These calculated values have been blurred a little, so none is exact

| Crystal | Symmetry | Case | Theory | Remark | Result |
|---|---|---|---|---|---|
| monoclinic HfO2 | - | lutetium–sulfur complex (Lu(Hf)–S(O)) | approximate HSE06 | a level of Lu_Hf–S_O may be missing | E_bind (energy cost of separating the pair) for Fermi energy at the conduction band edge 0.02 eV |
| 4H-SiC | P63mc, #186 | titanium–fluorine complex (Ti(Si)–F(i)) | approximate HSE06 | - | E_bind (energy cost of separating the pair) for Ti(Si) (q = 0) + F(i) (q = -1) -> (Ti(Si)-F(i)) (q = -1) 0.67 eV |
| MgO | Fm-3m | F on O's site next to N on O's site | approximate HSE06 | - | E_bind (energy cost of separating the pair) for neutral pair from neutral constituents 4.28 eV |
| alpha-quartz SiO2 | P3221, #154 | sulfur–oxygen complex (S(O)–O(i)) | approximate HSE06 | S_O–O_i(+2) has rearranged away from the named sites; the host may rearrange around S_O–O_i(+2) | E_bind (energy cost of separating the pair) for S(O) (q = +1) + O(i) (q = +1) -> (S(O)-O(i)) (q = +2) 3.16 eV |
| HfZrO4 | Pc, #7 | aluminum–fluorine complex (Al(Zr)–F(O)), ordered alloy | approximate HSE06 | - | E_bind (energy cost of separating the pair) for Al(Zr) (q = -1) + F(O) (q = 0) -> (Al(Zr)-F(O)) (q = -1) 0.5 eV |
| GaN | P63mc, #186 | vacancy-mediated lanthanum diffusion on the gallium sublattice, wurtzite, 3- charge state | approximate r²SCAN | - | migration barrier within the (0 0 1) plane 2.79 eV |
| zinc-blende GaAs | F-43m, #216 | nitrogen–hydrogen complex (N(As)–H(i)) | approximate HSE06 | - | (0/1+) thermodynamic transition level above the valence band edge 1.23 eV |
| zircon (ZrSiO4) | - | nitrogen–phosphorus complex (N(O)–P(Si)) | approximate HSE06 | - | (2−/0) thermodynamic transition level above the valence band edge 6.03 eV |
| HfSiO4 | I41/amd, #141 | vacancy-mediated carbon diffusion on the oxygen sublattice, zircon-type, neutral charge state | approximate r²SCAN | In r2SCAN a form with the empty site further from the guest, or the host further rearranged, lies up to 0.8 eV below the lowest compact form | migration barrier Em in the [1 0 0] direction 1.57 eV |
| GeO2 | P42/mnm | Ti migration by the interstitial mechanism, rutile, charge +2 | approximate r²SCAN | At the highest saddle the closed shell isn't the lowest electronic state | migration barrier Em in the [0 0 1] direction 2.39 eV |
| β-Si3N4 | P63/m, #176 | phosphorus–vacancy complex (P(Si)–Vac(Si)) | approximate HSE06 | the host may rearrange around P_Si–v_Si(-1); P_Si–v_Si can rearrange into a lower defect; v_Si can rearrange into a lower defect | E_bind (energy cost of separating the pair) for P(Si) (q = +1) + Vac(Si) (q = -2) -> (P(Si)-Vac(Si)) (q = -1) 2.26 eV |
| sinoite (Si2N2O) | - | boron–phosphorus complex (B(Si)–P(Si)) | approximate HSE06 | - | E_bind (energy cost of separating the pair) for B(Si) (q = 0) + P(Si) (q = +1) -> (B(Si)-P(Si)) (q = +1) 0.23 eV |
| diamond cubic Si | Fd-3m | N on Si's site next to Zn on Si's site | approximate HSE06 | at or just beyond a band edge in HSE06 | (0/1+) thermodynamic transition level below the conduction band edge 1.34 eV |
| cubic Y2O3 | Ia-3, #206 | germanium–vacancy complex (Ge(Y)–Vac(Y)) | approximate HSE06 | the host may rearrange around Ge_Y–v_Y(0) | E_bind (energy cost of separating the pair) for neutral pair from neutral constituents 3.22 eV |
| InGaZnO4 | P2/m | Hf on In's site next to Zn on Ga's site, an ordered alloy | approximate HSE06 | - | E_bind (energy cost of separating the pair) for Hf(In) (q = +1) + Zn(Ga) (q = -1) -> (Hf(In)-Zn(Ga)) (q = 0) 0.71 eV |
| Sc2O3 | Ia-3 | Ga migration by the interstitial mechanism, bixbyite, charge +3 | approximate HSE06 | - | energy barrier for three-dimensional migration 1.66 eV |
| zinc-blende SiGe | - | arsenic–fluorine complex (As(Si)–F(i)), ordered alloy | approximate HSE06 | As_Si–F_i(+2) can rearrange into a lower defect; F_i(+1) can rearrange into a lower defect; F_i can rearrange into a lower defect | E_bind (energy cost of separating the pair) for As(Si) (q = +1) + F(i) (q = +1) -> (As(Si)-F(i)) (q = +2) -0.24 eV |
| beta-Ga2O3 | C2/m, #12 | chlorine–nitrogen complex (Cl(O)–N(O)) | approximate HSE06 | - | E_bind (energy cost of separating the pair) for neutral pair from neutral constituents 2.23 eV |
| CaF2 | Fm-3m, #225 | oxygen–yttrium complex (O(F)–Y(Ca)) | approximate HSE06 | the host may rearrange around O_F–Y_Ca(-2) | (2−/0) thermodynamic transition level above the valence band edge 9.26 eV |
| monoclinic ZrO2 | - | chlorine–hydrogen complex (Cl(O)–H(i)) | approximate HSE06 | - | (2+/4+) thermodynamic transition level above the valence band edge 0.27 eV |
| TiO2 | I41/amd, #141 | interstitial phosphorus diffusion, anatase, 5+ charge state | approximate HSE06 | - | energy barrier for three-dimensional migration 2.48 eV |
| h-BN | P63/mmc | C on B's site next to C on B's site | approximate HSE06 | - | E_bind (energy cost of separating the pair) for C(B) (q = -1) + C(B) (q = 0) -> (C(B)-C(B)) (q = -1) 0.33 eV |
| zinc-blende GaSb | F-43m | Ga on Sb's site next to a vacancy of Sb | approximate HSE06 | Ga_Sb–v_Sb(-3) can rearrange into a lower defect; the host may rearrange around Ga_Sb–v_Sb(-3); Ga_Sb–v_Sb can rearrange into a lower defect; v_Sb(-1) can rearrange into a lower defect; v_Sb can rearrange into a lower defect | E_bind (energy cost of separating the pair) for Ga(Sb) (q = -2) + Vac(Sb) (q = -1) -> (Ga(Sb)-Vac(Sb)) (q = -3) 0 eV |
| α-Al2O3 | R-3c | C on O's site | approximate HSE06 | - | (2−/1−) thermodynamic transition level below the conduction band edge 2.68 eV |
| InGaAs2 | P-4m2, #115 | interstitial helium diffusion, ordered zinc-blende, neutral charge state | approximate HSE06 | - | migration barrier within the (0 0 1) plane 0.46 eV |
| cubic BAs | F-43m | Be on B's site next to a vacancy of B | approximate HSE06 | - | (3−/2−) thermodynamic transition level above the valence band edge 1.26 eV |
| zinc-blende AlAs | F-43m, #216 | carbon–oxygen complex (C(As)–O(As)) | approximate HSE06 | - | E_bind (energy cost of separating the pair) for C(As) (q = -1) + O(As) (q = +1) -> (C(As)-O(As)) (q = 0) 1.23 eV |
| zinc-blende InP | F-43m, #216 | sulfur–vacancy complex (S(P)–Vac(In)) | approximate HSE06 | S_P–v_In(+4) can rearrange into a lower defect; the host may rearrange around S_P–v_In(+4); S_P–v_In(+1) can rearrange into a lower defect; S_P–v_In can rearrange into a lower defect; at or just beyond a band edge in HSE06 | (1+/4+) thermodynamic transition level above the valence band edge 0.08 eV |
| rutile SnO2 | - | carbon dopant on an oxygen site (C(O)) | approximate HSE06 | C_O(+6) may not be converged; C_O(+4) may not be converged; the host may rearrange around C_O(+4); the host may rearrange around C_O(+6) | (4+/6+) thermodynamic transition level above the valence band edge 1.26 eV |
| diamond-cubic Ge | Fd-3m, #227 | fluorine–oxygen complex (F(i)–O(i)) | approximate HSE06 | - | (1−/1+) thermodynamic transition level above the valence band edge 0.07 eV |
| 2H-WS2 | - | oxygen–rhenium complex (O(S)–Re(W)) | approximate HSE06 | the donor level of Re_W is probably too deep | E_bind (energy cost of separating the pair) for Fermi energy at the conduction band edge -0.23 eV |
| wurtzite AlN | P63mc | Ge on Al's site next to Li on Al's site | approximate HSE06 | at or just beyond a band edge in HSE06 | (3−/1−) thermodynamic transition level above the valence band edge 5.51 eV |